Please note that all values here are machine-learned estimates of the indicated method's results, not actual calculations or measurements. Some random noise has been added.

Property: neutral-pair binding energy; system: Li at an interstitial site in the first coordination shell of Mg substituting for Al in AlN (P63mc); estimated HSE06 value: 5.2 eV.
[estimated HSE06] The binding energy (separated minus paired, all defects neutral) for the O vacancy and Pd on the Mg sublattice side by side in MgO is about 3.3 eV.
The estimated HSE06 value of the complex binding energy (sum of the two neutral formation energies minus that of the neutral pair) for bixbyite In2O3 with P at a site normally held by O sitting right next to Ti on the In sublattice is 0.6 eV.
Applied to an interstitial Ta atom and interstitial Li side by side in TiO2 (I41/amd), estimated HSE06 gives the pairing energy (isolated neutral defects minus neutral pair, positive if bound) as 0.2 eV.
Note on a single vanadium interstitial and Bi substituting for Ca on neighbouring sites in CaF2: pair stabilization energy (energy saved by combining two neutral defects into a neutral complex) with estimated HSE06 is 0.1 eV.
When the nearest-neighbour pair of the Li-on-Si substitution and a vacancy left by a missing Si atom in β-Si3N4 is treated with estimated HSE06, the binding energy (energy released when two neutral defects form a neutral pair) is 2.80 eV.
In the case of the first-neighbour pair formed by Ag at an interstitial site and a single vanadium interstitial in LaAlO3, the complex binding energy (sum of the two neutral formation energies minus that of the neutral pair) from estimated HSE06 is 0.4 eV.
For Si on the O sublattice paired with an interstitial Cl atom at nearest-neighbour distance in bixbyite In2O3, we find the estimated HSE06 pair binding strength (energy by which the neutral pair lies below its separate neutral constituents) to be about 3.7 eV.
